# Learned estimates of DFT results for possibly hypothetical materials

Ba4CuIn3 intermetallic (space group P4/mmm, No. 123) by ML-r2SCAN => B 25 GPa
Y2Pd4SiGe3 (space group Fddd) by ML-r2SCAN => reflectivity for light of wavelength 633 nm 54 %
BaP4 (space group P21/c), at 300 K by ML-r2SCAN => κ-weighted median phonon speed 2.1 km s⁻¹
scandium platinum germanide (Sc2PtGe2) (space group P4/mbm, No. 127) by ML-r2SCAN => elastic constant C66 76 GPa